Estimated by a model fitted to DFT

monoclinic Ga2O3 (100) with a Mg (10-11) overlayer by surrogate r2SCAN+rVV10 (remark: this method failed a lab check: work of separation) -> work of separation W_sep 1.3 J m⁻²
PaIr3 (110) with a PdGa (110) overlayer by surrogate r2SCAN+rVV10 -> work of separation W_sep 4.24 J m⁻²
rutile-structured GeO2 (100)/CuAu (101) interface by surrogate r2SCAN+rVV10 (remark: this method failed a lab check: a work of adhesion's change between two substrates) -> work of separation W_sep 0.62 J m⁻²
SrHfO3 (010) with a Pt (110) overlayer by surrogate r2SCAN+rVV10 (remark: this method failed a lab check: work of separation) -> work of separation W_sep 2.06 J m⁻²
Os (0001) with a TiB (101) overlayer by surrogate r2SCAN+rVV10 -> work of separation W_sep 5.02 J m⁻²
Pt(111) on NiSi2(111) (fluorite structure) by surrogate r2SCAN+rVV10 (remark: this method has passed no lab check, and failed one on pairs that react) -> work of separation W_sep 4.11 J m⁻²
SrNb4O6 (001) with a Hf2Te (001) overlayer by surrogate r2SCAN+rVV10 -> work of separation W_sep 0.97 J m⁻²
P42/nmc HfO2(001) on I-42d CuBS2(101) by surrogate r2SCAN+rVV10 -> work of separation W_sep 0.8 J m⁻²
I4/mcm Cr5B3(101) on P63/mcm Hf5Si3(10-10) by surrogate r2SCAN+rVV10 -> work of separation W_sep 4.87 J m⁻²
YPt2 (111) with a FeSn (10-10) overlayer by surrogate r2SCAN+rVV10 -> work of separation W_sep 2.79 J m⁻²
Cs2GeF6 (111) with a Co2FeGa (111) overlayer by surrogate r2SCAN+rVV10 (remark: this method failed a lab check: work of separation) -> work of separation W_sep 0.31 J m⁻²
Zr5Al3C (10-10) with a SrRuO3 (010) overlayer by surrogate r2SCAN+rVV10 -> work of separation W_sep 4.39 J m⁻²